# Neural-network predictions for possibly hypothetical materials (not first-principles results)

| Crystal | Symmetry | Theory | Predicted energy band gap [eV] |
|---|---|---|---|
| trigonal KInHfF6 | P-31c | ML-r²SCAN | 4.32 |